Estimates, from a fitted model

For each compound: ML-estimated band gap [eV]; ML-estimated static dielectric constant; ML-estimated Debye temperature [K]; ML-estimated bulk modulus [GPa]
SnMgSe2: 1.25 29 239 42.6
CsCd3.98Be0.02Ga5S12: 3.11 9 240 37.8
Sr2SeS2N2: 1.88 10 262 42.8
La8Bi2O15: 3.28 28 332 111
Zr2SnSe6: 0.97 31 203 35.9
YLiK2Cl6: 7.01 8.0 236 21.5
AgTb2I7 (Fd-3m): 2.99 8 118 19.4
HgLa2Se4: 1.54 19 187 58
In1.99Sn0.01O3 (Ia-3): 3.22 11 416 184
In2TiO5: 3.44 22 476 174
Ag5AlS4 (P21/m): 1.77 13 183 53
Ba2InPO6: 3.97 16 462 141
Ga2.85Sb0.15SiCu3Se8: 1.85 11 249 57
Sn0.82Ge0.18Se: 0.89 34 189 34.4
HfO3Zn: 5.14 20 442 184
Tl2FeAlS4: 1.59 17 190 33.2
Sm1.94Tb0.06O3: 4.88 18 372 143
IrSi2.2P0.8As3: 0.90 19 401 134
ZnSiAg2Se4: 2.36 9 204 55
Zn2Si0.2Ge1.8SbP3: 1.59 13 365 75
Tl2TaLa3S10: 1.71 28 217 43.6
KCeP2S6: 2.53 9 231 26.8
CuSrSiO4: 2.86 7.9 436 94
La1.2Sr2.7Ir0.99Nb0.01O7.35: 1.15 20 355 119